Ge3As8PtO28 (C2/c)
functional: ML-HSE06
predicted band gap: 3.6 eV

amorphous Fe-Si-P-Ta (17 at.% Si, 7 at.% P and 7 at.% Ta, balance Fe)
functional: ML-r²SCAN
remark: a learned potential made the glass
density: 7.9 g/cm³

La2Ag2O2TeSe (P4mm), Zr on La's site
functional: ML-DD-RSH-CAM
remark: further charges may be stable
transition level above valence band (+1/0): 2.0 eV

HfN/H-terminated diamond(110)
functional: ML-r2SCAN with HSE06 band edges
remark: this method failed a lab check
electron barrier: 4.6 eV

(BF3)3(OF2)2 (C2)
functional: ML-r2SCAN+rVV10
predicted band gap: 3.5 eV

amorphous Se-Na-S (36 at.% Na and 6 at.% S, balance Se)
functional: ML-r2SCAN with HSE06's shift
remark: a learned potential made the glass; this method failed a lab check
predicted Tauc gap: 1.7 eV

In0.3125Al0.1875Ga0.5As0.625P0.375/AlAs0.375Sb0.625 on InP(001)
functional: ML-HSE06+SOC
remark: this method failed a lab check
hole barrier from the first layer into the second: -0.2 eV

VCeO3F3 (P2_1/c)
functional: ML-r²SCAN
energy of formation: -3.3 eV/atom